These calculated values have been blurred a little, so none is exact.

The approximate r2SCAN data give the energy to transfer the dopant from the GaN interior to the interface for Sb incorporated on the N sublattice at the AlN-on-GaN(0001) interface (2.85×10¹⁴ per cm²) as -0.06 eV.
Using approximate r2SCAN, we find that the energy to transfer the dopant from the GaAs interior to the interface for Ga- or In-site Mn at the In₀.₂₅Ga₀.₇₅As-on-GaAs(001) interface (1.56×10¹⁴ per cm²) is -0.2 eV.
The predicted energy to transfer the dopant from the Al₀.₅Ga₀.₅As interior to the interface for Al- or Ga-site Si at the Al₀.₅Ga₀.₅As-on-GaAs(001) interface (1.56×10¹⁴ per cm²), using approximate HSE06, is -0.1 eV.
Here the energy to transfer the dopant from the Si₀.₇₅Ge₀.₂₅ interior to the interface for Cl_i at the Si₀.₇₅Ge₀.₂₅/Si(110) heterointerface (1.19×10¹⁴ per cm²) (remark: the alloy is an ordered stand-in) is given by approximate HSE06 as -0.09 eV.
For beryllium occupying germanium or silicon sites at the interface of silicon grown on (001)-oriented Si₀.₇₅Ge₀.₂₅ (0.83×10¹⁴ per cm²) (remark: the alloy is an ordered stand-in), the energy change on moving the impurity from bulk silicon to the interface expected from approximate r2SCAN is -0.25 eV.
Note on H_i at the Si₀.₅Ge₀.₅/Si(110) heterointerface (1.19×10¹⁴ per cm²) (remark: the alloy is an ordered stand-in): energy change on moving the impurity from bulk silicon to the interface with approximate r2SCAN is about -0.04 eV.
